Surrogate-model predictions

HfO2 (Pca21), C on Hf's site next to Re on Hf's site / estimated HSE06 (remark: shallow levels aren't counted) / transition level above valence band (-7/-8): 5.97 eV
wurtzite GaN, complex formed by a substitutional Ge impurity at the Ga site and the Ga self-interstitial (Ge_Ga–Ga_i) / surrogate HSE06 (remark: shallow levels aren't counted) / transition level above valence band (+2/0): 2.9 eV